Surrogate-model predictions

We ran ML-predicted HSE06 on the (Co_i + Cr_i) complex in CuAu-I ordered InGaAs2 (long-range-ordered alloy) (remark: shallow levels aren't counted) and found that its (+/2+) thermodynamic transition level above the valence band edge is 0.49 eV.

When Mn migration by the vacancy mechanism in ZnO (space group P63mc) (wurtzite, on Zn's site, paired with a vacancy of Zn, charge +3) is calculated with ML-estimated HSE06, the migration barrier is 1.94 eV.

When migration of the Cl_Si–V_Si pair in SiC (space group No. 216) (3C, charge state +1) is calculated with estimated r2SCAN, the migration barrier is 5.35 eV.

We ran ML-predicted HSE06 on the (V_Si + Ni_i) complex in Si (remark: shallow levels aren't counted) and found that its (0/+) thermodynamic transition level below the conduction band edge is 1.03 eV.

We ran ML-estimated HSE06 on the (Fe_Hf + Zr_Hf) complex in monoclinic HfO2 (space group No. 14) (remark: shallow levels aren't counted) and found that its (2-/-) thermodynamic transition level above the valence band edge is 3.38 eV.

We ran estimated HSE06 on Ge diffusing interstitially in InP (charge state +4) and found that its migration barrier is 2.05 eV.

When the (Zn_Ga + C_i) complex in β-Ga2O3 (space group No. 12) is calculated with surrogate HSE06, the pairing energy (positive means attraction) for Zn_Ga^{-} + C_i^{+} -> (Zn_Ga–C_i)^{0} is 0.71 eV.

When Cl on O's site next to interstitial vanadium (V, which isn't a vacancy) in rhombohedral LaAlO3 (space group R-3c) is calculated with ML-estimated HSE06, the pairing energy (positive means attraction) for Cl_O^{+} + vanadium_i^{0} -> (Cl_O–vanadium_i)^{+} is 0.27 eV.